| Crystal | Space group | Method | Debye temp. [K] |
|---|---|---|---|
| Ti3NiIr2Au3 | P-62m | ML-r²SCAN | 305 |
| Ba4Au5Zn3 | Cm | ML-r²SCAN | 139 |
| Rb3Mg2SbO6 | P3112 | ML-r²SCAN | 416 |
| MgBe2N12 | C2/c | ML-r²SCAN | 394 |
| Rb2Ba3Mn11O19 | Pm | ML-r2SCAN+U | 399 |
| V10Cr3Fe4Ir7 | Cmmm | ML-r²SCAN | 432 |
| YAuAl3 | I4mm | ML-r²SCAN | 348 |
| SrLaCuSe2S | Cmcm | ML-r2SCAN+rVV10 | 254 |